an ML model of a learned potential predicts that amorphous silicon yttrium lanthanum scandium oxide (Si0.52Y0.21La0.17Sc0.1O1.76) has a mass density ρm of 3.86 g/cm^3.
an ML model of a learned potential gives amorphous Ge23Te47Se30 a mass density ρm of 4.83 g/cm^3.
an ML model of a learned potential gives amorphous aluminum tantalum scandium oxide (Al0.37Ta0.36Sc0.27O1.86) a mass density ρm of 5.30 g/cm^3.
an ML model of a learned potential predicts that amorphous SiAlScON (25.1 at.% Si, 7.2 at.% Al, 3.6 at.% Sc, 59.6 at.% O and 4.5 at.% N) has a mass density ρm of 2.48 g/cm^3.
an ML model of a learned potential predicts that amorphous As58Mg35Al7 oxide has a mass density ρm of 3.48 g/cm^3.
an ML model of a learned potential predicts that amorphous SiAlYON (24.2 at.% Si, 10.8 at.% Al, 2.2 at.% Y, 52.1 at.% O and 10.7 at.% N) has a mass density ρm of 2.72 g/cm^3.
an ML model of a learned potential gives amorphous Sr48As27Al25 oxynitride with 37% N a mass density ρm of 4.09 g/cm^3.
an ML model of a learned potential gives amorphous S-Ge-Si (42 at.% Ge and 9 at.% Si, balance S) a mass density ρm of 3.19 g/cm^3.
an ML model of a learned potential predicts that amorphous lanthanum silicon aluminum oxide (La0.56Si0.26Al0.18O1.63) has a mass density ρm of 4.91 g/cm^3.
an ML model of a learned potential predicts that amorphous aluminum tantalum magnesium oxide (Al0.66Ta0.23Mg0.11O1.675) has a mass density ρm of 4.53 g/cm^3.
an ML model of a learned potential gives amorphous Si58Ti42 oxide a mass density ρm of 2.77 g/cm^3.
an ML model of a learned potential gives amorphous SiON (34.4 at.% Si, 59 at.% O and 6.6 at.% N) a mass density ρm of 2.31 g/cm^3.
an ML model of a learned potential predicts that amorphous Si51Ta49 oxynitride with 32% N has a mass density ρm of 5.16 g/cm^3.
an ML model of a learned potential gives amorphous As23Si19Te44Se14 a mass density ρm of 4.43 g/cm^3.
an ML model of a learned potential gives amorphous S-Ge-Se-Sb (28 at.% Ge, 25 at.% Se and 17 at.% Sb, balance S) a mass density ρm of 4.16 g/cm^3.
an ML model of a learned potential predicts that amorphous Ge-Se-As (38 at.% Se and 9 at.% As, balance Ge) has a mass density ρm of 4.71 g/cm^3.
an ML model of a learned potential gives amorphous Ge96Mo4 oxide a mass density ρm of 3.16 g/cm^3.
an ML model of a learned potential predicts that amorphous silicon magnesium aluminum oxide (Si0.53Mg0.42Al0.05O1.555) has a mass density ρm of 2.56 g/cm^3.
an ML model of a learned potential predicts that amorphous AlTaMgON (29.5 at.% Al, 8.3 at.% Ta, 1.6 at.% Mg, 49.2 at.% O and 11.5 at.% N) has a mass density ρm of 4.49 g/cm^3.
an ML model of a learned potential gives amorphous Si57La38Ce5 oxynitride with 20% N a mass density ρm of 4.34 g/cm^3.
an ML model of a learned potential gives amorphous Sr64Sb29Y7 oxide a mass density ρm of 4.45 g/cm^3.
an ML model of a learned potential gives amorphous Te-Ge-As (29 at.% Ge and 6 at.% As, balance Te) a mass density ρm of 5.29 g/cm^3.
an ML model of a learned potential gives amorphous silicon yttrium oxide (Si0.68Y0.32O1.84) a mass density ρm of 3.17 g/cm^3.
an ML model of a learned potential gives amorphous As-Se-Te-Si-Ge (25 at.% Se, 24 at.% Te, 19 at.% Si and 5 at.% Ge, balance As) a mass density ρm of 4.13 g/cm^3.
an ML model of a learned potential gives amorphous Sb67La19Sc10Ti4 oxynitride with 37% N a mass density ρm of 5.29 g/cm^3.
an ML model of a learned potential predicts that amorphous Se-As-Si-Ga (14 at.% As, 12 at.% Si and 4 at.% Ga, balance Se) has a mass density ρm of 3.82 g/cm^3.
an ML model of a learned potential predicts that amorphous Ge-Si-Se-Sb-Te (19 at.% Si, 18 at.% Se, 16 at.% Sb and 13 at.% Te, balance Ge) has a mass density ρm of 4.71 g/cm^3.
an ML model of a learned potential gives amorphous SiAlLaON (25 at.% Si, 11.3 at.% Al, 2.7 at.% La, 40.9 at.% O and 20.1 at.% N) a mass density ρm of 3.05 g/cm^3.
an ML model of a learned potential gives amorphous As31Sb18Si13Te38 a mass density ρm of 5.13 g/cm^3.
an ML model of a learned potential gives amorphous SiAlON (26.8 at.% Si, 12 at.% Al, 40.4 at.% O and 20.8 at.% N) a mass density ρm of 2.70 g/cm^3.
an ML model of a learned potential predicts that amorphous Si-Mg-O (cation ratio Si:Mg = 96:4) has a mass density ρm of 2.19 g/cm^3.
an ML model of a learned potential gives amorphous SiTaON (24.4 at.% Si, 8.6 at.% Ta, 61 at.% O and 6 at.% N) a mass density ρm of 3.58 g/cm^3.